Nb3Al2Fe8Ge2Ru3 (Pca21)
functional: ML-r²SCAN
predicted band gap: 0.00 eV

SrCaZn(PO4)2 (P-1)
functional: ML-r2SCAN+U
predicted band gap: 5.09 eV

Cu₂GaSeS₂ (P4/mmm, #123)
functional: ML-r²SCAN
predicted band gap: 0.00 eV

TiZr4N5 (I4/m)
functional: ML-r²SCAN
predicted band gap: 0.00 eV

BaAu2Zn3 (C2/m)
functional: ML-r²SCAN
predicted band gap: 0.00 eV

ThZr₃Be₁₆N₁₆ (P1, #1)
functional: ML-r²SCAN
predicted band gap: 2.09 eV

Tm₅As₂S₄ (P2/m, #10)
functional: ML-optB86b-vdW
remark: 4f levels left out
predicted band gap: 0.00 eV

Fr₂SnFe(CN)₆ (P4̄, #81)
functional: ML-r²SCAN
predicted band gap: 3.21 eV

La₁₄Co₁₄SiGe₁₇C₇ (P4/mmm, #123)
functional: ML-r²SCAN
predicted band gap: 0.00 eV

Cu₂IrTe₃ (P6₃/mmc, #194)
functional: ML-r2SCAN+rVV10
predicted band gap: 0.00 eV

TaNbIr₆RhPb (Fm3̄m, #225)
functional: ML-r²SCAN
predicted band gap: 0.00 eV

Na₂Ba₃Ni (Cmmm, #65)
functional: ML-r²SCAN
predicted band gap: 0.00 eV